{"compound": "SrMn2ZnInIr2", "space_group": "P4/mmm", "method": "ML-r²SCAN", "elastic modulus [GPa]": 93}
{"compound": "CrPt3Se4O16", "space_group": "Pmma", "method": "ML-r²SCAN shifted to the HSE06 gap", "Δn (long-wavelength limit)": 0.249}
{"compound": "Hf2NaO7Ru", "space_group": "Cmcm", "system": "(010) face", "method": "ML-r²SCAN", "average surface stress (f_xx + f_yy)/2 (positive in tension) [N/m]": 1.00}
{"compound": "Mg5Zr6Sc4SbN3O21", "space_group": "R3", "method": "ML-r²SCAN", "F_vib(50 K) [meV atom⁻¹]": 69.8}
{"compound": "Br7Cr3S", "space_group": "P3m1", "method": "ML-r²SCAN+U+rVV10 shifted to the HSE06 gap", "index of refraction n for 589 nm light": 2.50}
{"compound": "Cu4Pt4Y3", "space_group": "Immm", "method": "ML-r²SCAN", "lowest plasmon energy ħω_pl [eV]": 11.8}
{"compound": "P63/mmc ScAl3C3(10-10) on Pm-3m CsBr(110)", "method": "ML-r²SCAN+rVV10 with HSE06 band edges", "conduction band offset (ScAl3C3 relative to CsBr) [eV]": -1.43}
{"compound": "Ca2TiPdP2O2", "space_group": "P-4m2", "method": "ML-r²SCAN", "optical reflectivity R at 450 nm [%]": 30.3}